Surrogate-model predictions

We ran ML-predicted DFT (r2SCAN) on Sr migration by the vacancy mechanism in ZrO2 [P42/nmc] (tetragonal, on Zr's site, paired with a vacancy of Zr, charge -6) and found that its migration barrier is 3.09 eV.

We ran ML-hybrid DFT (HSE06) on Ni migration by the interstitial mechanism in SrTiO3 [I4/mcm] (tetragonal, charge +2) and found that its migration barrier is 2.02 eV.

When diffusion of interstitial Ni in diamond-cubic Si [Fd-3m] (singly positive) is calculated with estimated DFT (r2SCAN), the migration barrier is 0.18 eV.

We ran surrogate hybrid DFT (HSE06) on diffusion of F-site N via F vacancies in orthorhombic YF<sub>3</sub> [Pnma] (singly negative) and found that its migration barrier is 0.87 eV.

We ran ML-estimated DFT (r2SCAN) on diffusion of interstitial Pd in bulk 2H-WS<sub>2</sub> [P6<sub>3</sub>/mmc] (doubly positive) and found that its migration barrier is 1.11 eV.

When diffusion of Ge-site Be via Ge vacancies in rutile GeO<sub>2</sub> [P4<sub>2</sub>/mnm] (net charge -6) is calculated with surrogate DFT (r2SCAN), the migration barrier is 2.2 eV.

We ran surrogate DFT (r2SCAN) on diffusion of interstitial Al in bulk 2H-MoS<sub>2</sub> [P6<sub>3</sub>/mmc] (singly negative) and found that its migration barrier is 1.32 eV.

When diffusion of interstitial Re in 3C-SiC [F-43m] (net charge 0) is calculated with ML-predicted DFT (r2SCAN), the migration barrier is 1.77 eV.

When diffusion of interstitial Ge in bulk 2H-WSe<sub>2</sub> [P6<sub>3</sub>/mmc] (doubly positive) is calculated with estimated hybrid DFT (HSE06), the migration barrier is 1.44 eV.

We ran ML-predicted hybrid DFT (HSE06) on diffusion of interstitial Ca in cuprite Cu<sub>2</sub>O [Pn-3m] (doubly positive) and found that its migration barrier is 0.3 eV.

When diffusion of interstitial F in zinc-blende ZnS [F-43m] (singly positive) is calculated with estimated DFT (r2SCAN), the migration barrier is 1.36 eV.

When diffusion of interstitial Se in monoclinic HfO<sub>2</sub> [P2<sub>1</sub>/c] (net charge +6) is calculated with ML-predicted DFT (r2SCAN), the migration barrier is 2.82 eV.

When diffusion of interstitial Co in bixbyite Sc<sub>2</sub>O<sub>3</sub> [Ia-3] (net charge 0) is calculated with ML-hybrid DFT (HSE06), the migration barrier is 0.99 eV.

We ran ML-estimated DFT (r2SCAN) on diffusion of interstitial Zn in diamond-cubic C [Fd-3m] (net charge 0) and found that its migration barrier is 1.24 eV.

When Ge migration by the vacancy mechanism in BeO [P63mc] (wurtzite, on Be's site, paired with a vacancy of Be, charge 0) is calculated with ML-DFT (r2SCAN), the migration barrier is 2.27 eV.

When diffusion of Al-site Nb via Al vacancies in θ-Al<sub>2</sub>O<sub>3</sub> [C2/m] (singly negative) is calculated with ML-predicted DFT (r2SCAN), the migration barrier is 2.83 eV.

We ran ML-DFT (r2SCAN) on diffusion of interstitial Ta in zinc-blende AlAs [F-43m] (doubly positive) and found that its migration barrier is 1.8 eV.

We ran estimated DFT (r2SCAN) on diffusion of interstitial Au in zinc-blende GaP [F-43m] (singly positive) and found that its migration barrier is 0.51 eV.

We ran ML-predicted DFT (r2SCAN) on diffusion of Ti-site Re via Ti vacancies in C54 TiSi<sub>2</sub> [Fddd] and found that its migration barrier is 4.53 eV.

When diffusion of interstitial P in wurtzite GaN [P6<sub>3</sub>mc] (net charge +5) is calculated with ML-predicted DFT (r2SCAN), the migration barrier is 2.42 eV.

We ran ML-predicted DFT (r2SCAN) on Ta migration by the vacancy mechanism in GaAs [F-43m] (zinc-blende, on Ga's site, paired with a vacancy of Ga, charge -4) and found that its migration barrier is 2.12 eV.

We ran surrogate DFT (r2SCAN) on diffusion of interstitial Ru in zinc-blende ZnSe [F-43m] (net charge 0) and found that its migration barrier is 0.89 eV.

We ran ML-predicted hybrid DFT (HSE06) on diffusion of interstitial vanadium in tetragonal SnO [P4/nmm] (doubly positive) and found that its migration barrier is 0.96 eV.